Estimates, from a fitted model

Columns: ML-estimated fundamental band gap [eV]; ML-estimated Debye temperature θ_D [K]; ML-estimated volume per atom [Å³]
Cu2ZnSn0.8Ru0.2Se4 1.05 240 22.7
NdIn2H12Cl3O9 4.95 310 11.68
Y2Te2.91S0.09 (R-3m) 1.08 210 32.7
Sb2Se2.6Te0.4 0.63 190 27.7
Li0.86Zn0.2Ge1.8Ga0.14N3 3.63 620 11.38
SnPbSe3 0.66 170 26.7
AlInO4Sn 3.06 370 13.52
Cd2N3Sb 1.10 340 15.41
Ba2.99Sr0.01P4In2O16 3.89 380 13.92
LiSe3 1.32 200 22.9
ErZn4Cu3O12 1.13 480 10.31
RbBiSe1.9Te0.1 0.82 170 32.3
Nb6O25P3V 3.15 480 13.40
Sm4InSbO0.09S8.91 2.03 270 22.8
Ca0.95Sr0.05Be2N2 3.32 700 10.85
Rb4OCl 1.91 140 36.1
Ag2Sc2TeS6 1.55 250 21.2
Ga2SnTe4 0.73 180 31.1
AsNb6O25Ta3 3.59 430 14.09
Mo0.17W0.83S2 2.09 270 17.73
V0.98Mn0.02O 0.66 600 9.44
Zn0.13Mg0.87WO4 4.09 440 10.98
Si2.7Sn0.3Bi4O12 4.24 360 14.45
Nd2Ir2S7 1.21 310 19.14